We note that hexagonal Zn₂AlC (space group P6₃/mmc, no. 194) has an ML-estimated modulus of rigidity of 69 gigapascals.

The material of interest, Al₂SrEu₂S₇, has an ML-estimated rigidity modulus of 30.2 gigapascals.

Chapter 3 focuses on Nd₂Se₁₅Si₂, with an ML-estimated rigidity of 12.7 GPa.

Q: What is the ML-estimated shear modulus of Na6Cr4HO14?
A: 15.7 GPa.